Estimates, from a fitted model

Columns: ML-estimated room-temperature thermal conductivity [W m⁻¹ K⁻¹]; ML-estimated modulus of rigidity [GPa]; ML-estimated Debye temperature [K]; ML-estimated melting point [kelvin]; ML-estimated Vickers hardness [GPa]
CaPtSb2 = 13 28.3 225 1400 3.2
LuP3Mo2O15 = 2.7 38.2 406 1200 6.6
ScCoAs = 3.9 73 375 1700 8
Mg0.491Ca1.004C2Fe0.011Cu0.491Mn0.003O6 [R-3] = 4.4 42.2 526 1300 5.2
In2Fe = 8 38.4 261 950 3.1
Zn2Cr2AsClO7 = 2.8 49.0 444 1700 6.9
HgAs4S8 = 1.1 11.7 181 660 0.65
ErCoSb = 2.3 51 274 1700 5.2
La0.96Tb0.04AsRh = 5.3 33.5 241 1800 4.4
Cd0.08TeZn0.92 = 5.3 22.3 219 1400 1.2
SnSF8 = 1.1 5.9 168 290 1.2
YCoPd2 [P4/nmm] = 30 47.0 284 1500 3.7
TlPb2Br5 [I4/mcm, no. 140] = 0.33 8.5 114 650 0.31
Y0.92Sc0.08O0.96 = 23 87 480 2500 10
CrAs2 [Pnnm, no. 58] = 6.6 82 432 1300 7.1
Ni0.5Ti0.5CoSn = 4.9 61 350 1300 7.0
KRbEuCl4 = 1.0 9.5 180 940 0.64
TiHg5Cl2O6 = 0.8 18.5 175 950 1.8
NaGd(WO4)2 = 2.9 39.3 326 1500 4.5
Zr3S4Cl = 8.0 37.9 321 1700 4.2
Mg6SiZn4Sb6As2 = 1.8 22.6 245 1100 2.5
CsK5Te3 [P4_2/mnm, no. 136] = 1.3 5.8 136 1100 0.37
H2TiO3 = 3.0 38.0 537 860 4.4
NdAsTe = 1.6 38.3 249 1800 3.1
ZrAgF5 = 0.9 15.2 239 830 2.2
Ba4ErLa3O10 = 1.0 43.8 321 2100 5.5
Ba5ZnS6 [C2/m, no. 12] = 1.3 24.2 238 1800 2.5
BaHg2P2 [P-3m1] = 1.9 24.9 196 1000 2.1
CdSb2Se4 = 0.75 13.3 164 850 0.9
Hg3OF = 1.1 13.0 125 660 1.1
F18InRb6Sm3 = 1.1 16.9 240 1200 1.4
DyAgS2 = 1.0 23.8 224 1500 1.6